Machine-learning estimates, not calculations

Compound, Theory, Remark, Result
cubic YB6(111) deposited on rhombohedral RbHoO2(0001), estimated r²SCAN+rVV10, this method failed a lab check: work of separation, work of separation per unit area 0.35 J/m2
tetragonal CoPt(001) deposited on tetragonal BaSrTi2O6(110) [perovskite (100)], estimated r²SCAN+rVV10, this method failed a lab check: work of separation, work of separation per unit area 1.94 J/m2
cubic Pd(100) deposited on tetragonal GeO2(101), estimated r²SCAN+rVV10, this method failed a lab check: work of separation, work of separation per unit area 1.63 J/m2
Fd-3m LiZn(100) on Fm-3m ThSe(100), estimated r²SCAN+rVV10, -, work of separation per unit area 1.13 J/m2
orthorhombic YSi(001) deposited on orthorhombic PtSi(101), estimated r²SCAN+rVV10, -, work of separation per unit area 2.37 J/m2
Pm-3m MgAg(100) on I4/mmm Ca4As2O(001), estimated r²SCAN+rVV10, this method failed a lab check: work of separation, work of separation per unit area 0.94 J/m2
tetragonal FePt(001) deposited on hexagonal VP(10-10), estimated r²SCAN+rVV10, -, work of separation per unit area 4.27 J/m2
C2/m TaSb2(001) on I41/amd TbPO4(110), estimated r²SCAN+rVV10, this method failed a lab check: work of separation, work of separation per unit area 1.25 J/m2
cubic CaF2(110) deposited on monoclinic Ca3WO6(001), estimated r²SCAN+rVV10, -, work of separation per unit area 1.12 J/m2
orthorhombic NiGe(101) deposited on cubic Na2S(111), estimated r²SCAN+rVV10, this method failed a lab check: work of separation, work of separation per unit area 0.54 J/m2
tetragonal NbGa3(101) deposited on cubic KBr(110), estimated r²SCAN+rVV10, this method failed a lab check: work of separation, work of separation per unit area 0.52 J/m2
Cmcm NaAlF4(010) on F-43m BN(100), estimated r²SCAN+rVV10, -, work of separation per unit area 0.6 J/m2
F-43m BN(100) on P-31m CaSb2O6(10-12), estimated r²SCAN+rVV10, -, work of separation per unit area 2.85 J/m2
Ta(110) in contact with HfO2(100) (polar orthorhombic hafnia type), estimated r²SCAN+rVV10, this method failed a lab check: a work of adhesion's change between two substrates, interface separation energy 2.53 J/m2
P-6m2 WC(10-10) on Pnnm FeP2(001), estimated r²SCAN+rVV10, this method failed a lab check: work of separation, work of separation per unit area 3.53 J/m2
hexagonal YGa2(10-11) deposited on hexagonal AuSn(10-10), estimated r²SCAN+rVV10, -, work of separation per unit area 1.71 J/m2
cubic HoTl(111) deposited on hexagonal Cr2AlC(0001), estimated r²SCAN+rVV10, -, work of separation per unit area 3.15 J/m2
R-3m RbLuS2(0001) on R-3m Al4C3(0001), estimated r²SCAN+rVV10, -, work of separation per unit area 0.26 J/m2
Sr(111) in contact with orthorhombic perovskite-type CaZrO3(001), estimated r²SCAN+rVV10, this method failed a lab check: a work of adhesion's change between two substrates, interface separation energy 0.75 J/m2
trigonal La2O3(01-11) deposited on cubic CuBr(111)A, estimated r²SCAN+rVV10, -, work of separation per unit area 0.76 J/m2
Im-3m Li(100) on I4/m Zr5Te4(110), estimated r²SCAN+rVV10, -, work of separation per unit area 1.02 J/m2
cubic ZrIr3(100) deposited on monoclinic NdS2(100), estimated r²SCAN+rVV10, this method failed a lab check: work of separation, work of separation per unit area 2.94 J/m2
cubic CoSi(111) deposited on tetragonal CoPt(101), estimated r²SCAN+rVV10, -, work of separation per unit area 3.44 J/m2
cubic HfC(100) deposited on trigonal SnSe2(0001), estimated r²SCAN+rVV10, this method failed a lab check: work of separation, work of separation per unit area 0.87 J/m2